Machine-learning estimates, not calculations

Q: What does ML-estimated HSE06 give for a manganese interstitial complexed with a lithium interstitial (Mn<sub>i</sub>–Li<sub>i</sub>) in m-hafnium dioxide (remark: shallow levels aren't counted)?
A: The (3+/4+) charge transition level above the VBM is 1.84 eV.